Machine-learning estimates for known or invented materials (not simulated directly):

We ran ML-r²SCAN, averaged at 300 K, over all directions on BiSbO2S [P2_1/c] and found that its average hole effective mass is 1.42 m_e.
We ran ML-r²SCAN+rVV10 on amorphous Sr71Hf22Sc7 oxide (remark: a learned potential made the glass) and found that its density (d) is 5.42 g/cm³.
We ran ML-r²SCAN+rVV10 on Ga4GeAs2S [I-42m] and found that its direction-averaged phonon thermal conductivity of the isotopically pure crystal at room temperature from the Boltzmann transport equation with r2SCAN is 15.4 W/m·K.
When the interface between LaOs2 and InP(110) is calculated with ML-r2SCAN meta-GGA, the specific interfacial energy is -1.31 J m⁻².
When a (041) slab of La2Rh3Sn5 intermetallic [Cmc2_1] is calculated with ML-r2SCAN meta-GGA, the surface energy is 1.01 J m⁻².
We ran ML-r²SCAN+rVV10 on a (11-22) slab of GeS2 [P31m] and found that its surface energy is 0.28 J m⁻².
When Os2Na4OCl10 [Pbca] is calculated with ML-r²SCAN+rVV10, the effective hole mass is 8.9 m_e.
When Na-doped Ru at 600 K is calculated with ML-r2SCAN meta-GGA, the grain boundary segregation free energy is -0.94 eV.
When OsAs2(010) on V3Ge(110) is calculated with ML-r²SCAN+rVV10 (remark: this method failed a lab check), the separation work is 4.30 J m⁻².
When MgZn3 [P63/mmc] is calculated with ML-r2SCAN meta-GGA, the B0 is 71 GPa.
When a VN(100)/SrS(100) stack is calculated with ML-r²SCAN+rVV10 with HSE06 band edges (remark: this method failed a lab check), the n-type Schottky barrier is 1.25 eV.
We ran ML-r²SCAN+rVV10 on the N-terminated Ti3AlN(111) (antiperovskite type)/RuAl(110) interface (remark: this method failed a lab check) and found that its ideal work of separation (W_sep) is 4.08 J m⁻².